Within ML-DFT (r2SCAN), Ti3PdIn2 (P4/mmm) is found to have a product of bulk resistivity and mean free path (ρ0λ) along the optimal axis of 14.7 ×10⁻¹⁶ Ω m².

Within ML-DFT (r2SCAN), Au6SiTe2 (I4mm) is found to have a product of bulk resistivity and mean free path (ρ0λ) along the optimal axis of 20.4 ×10⁻¹⁶ Ω m².

Within ML-r²SCAN+rVV10, Cu2RhSe6 (C2/m) is found to have a product of bulk resistivity and mean free path (ρ0λ) along the optimal axis of 18.9 ×10⁻¹⁶ Ω m².

Within ML-DFT (r2SCAN), AlAs3 (Pmmn) is found to have a product of bulk resistivity and mean free path (ρ0λ) along the optimal axis of 55.2 ×10⁻¹⁶ Ω m².

Within ML-DFT (r2SCAN), Lu2NbO2 (I4/mmm) is found to have a product of bulk resistivity and mean free path (ρ0λ) along the optimal axis of 12.9 ×10⁻¹⁶ Ω m².

Within ML-DFT (r2SCAN), Sr2PTa (P4/nmm) is found to have a product of bulk resistivity and mean free path (ρ0λ) along the optimal axis of 26.0 ×10⁻¹⁶ Ω m².

Sr2Au2In (C2/c) was studied in ML-DFT (r2SCAN), where its product of bulk resistivity and mean free path (ρ0λ) along the optimal axis equals 17.8 ×10⁻¹⁶ Ω m².

TaSnGa (Amm2) was studied in ML-DFT (r2SCAN), where its product of bulk resistivity and mean free path (ρ0λ) along the optimal axis equals 16.0 ×10⁻¹⁶ Ω m².

La2CuAg3Ca4 (P-4m2) was studied in ML-DFT (r2SCAN), where its product of bulk resistivity and mean free path (ρ0λ) along the optimal axis equals 18.3 ×10⁻¹⁶ Ω m².

Within ML-DFT (r2SCAN), La9Al3Ni4Sn (Cmmm) is found to have a product of bulk resistivity and mean free path (ρ0λ) along the optimal axis of 25.0 ×10⁻¹⁶ Ω m².

Rh3B (Cmcm) was studied in ML-DFT (r2SCAN), where its product of bulk resistivity and mean free path (ρ0λ) along the optimal axis equals 6.56 ×10⁻¹⁶ Ω m².

Within ML-DFT (r2SCAN), Rh6Ge5Al (Cmmm) is found to have a product of bulk resistivity and mean free path (ρ0λ) along the optimal axis of 9.4 ×10⁻¹⁶ Ω m².

Within ML-DFT (r2SCAN), Hf3Pb2C2 (C2/m) is found to have a product of bulk resistivity and mean free path (ρ0λ) along the optimal axis of 12.4 ×10⁻¹⁶ Ω m².

Hg5Te4Se (R3m) was studied in ML-DFT (r2SCAN), where its product of bulk resistivity and mean free path (ρ0λ) along the optimal axis equals 539 ×10⁻¹⁶ Ω m².

Lu2Cu (Pnma) was studied in ML-DFT (r2SCAN), where its product of bulk resistivity and mean free path (ρ0λ) along the optimal axis equals 18.7 ×10⁻¹⁶ Ω m².

AgTa4S8 (Pm) was studied in ML-r²SCAN+rVV10, where its product of bulk resistivity and mean free path (ρ0λ) along the optimal axis equals 20.3 ×10⁻¹⁶ Ω m².